Estimates, from a fitted model

# ML-estimated coefficient of thermal conductivity [W/(m K)]; ML-estimated formation enthalpy [eV/atom]; ML-estimated linear thermal expansion coefficient [ppm/K]; ML-estimated Young's modulus [GPa]; ML-estimated melting point [K]
Na$_2$B$_7$H$_5$O$_{14}$ is 1.86, -2.21, 23, 56, 750
Ga$_{0.65}$Sb$_{1.35}$Te$_3$ is 0.68, -0.24, 19, 45.2, 790
Ba3HfNb6O20 is 1.36, -3.14, 8, 156, 1800
CaGa$_3$Rh$_2$ (Cmcm, No. 63) is 23.1, -0.70, 13, 137, 1400
Co$_{0.06}$Cu$_{0.94}$SO$_4$ is 2.77, -1.35, 12, 85, 950
Ag$_3$Bi$_5$S$_9$ is 0.58, -0.30, 18, 48.7, 1000
CoP$_2$Se$_4$ is 3.99, -0.23, 15, 40.4, 790
Ag3AsSe4 is 0.371, -0.11, 12, 31.6, 820
Ba$_{1.26}$La$_{0.001}$F$_{1.74}$ is 16.1, -3.60, 25, 45.6, 1200
MgGeSb$_2$ is 6.5, -0.16, 5.3, 52, 770
MgGa4Se7 is 1.66, -0.91, 9, 54, 1300
manganese(I) fluoride is 5.6, -2.09, 15, 85, 1400
Co$_{3.93}$Fe$_{0.07}$Nb$_2$O$_9$ is 2.45, -2.05, 9, 148, 1700
Ca3Mg2Cd4Sb6 is 1.82, -0.61, 16, 60, 1200
AlCr$_2$V is 13.3, -0.17, 11, 225, 1700
PdAu$_2$ is 202, -0.09, 13, 111, 1400
CeOs$_4$N$_{12}$ is 15.0, 0.01, 5.7, 225, 1500
Li5RbSe3 is 2.54, -1.42, 29, 46.3, 1200
Cd$_{0.85}$Hg$_{0.15}$Se is 1.68, -0.65, 3.5, 43.5, 1400
Al$_9$CoIr$_3$Pd$_8$ is 30.6, -0.78, 12, 196, 1600
Si$_{2.75}$Ge$_{0.25}$N$_{3.71}$O$_{0.22}$ is 21.4, -1.27, 2.5, 289, 2100
Tm$_2$Tl is 9.0, -0.43, 15, 72, 1600
MnAsS$_3$ is 2.80, -0.53, 14, 47.8, 930
Al2Ga6Co21 is 20.3, -0.22, 13, 178, 1400